{"compound": "Pb₄Ba₄CuCo₇O₂₄", "space_group": "Cm", "method": "ML-r2SCAN+U", "volume [Å^3/atom]": 13.1}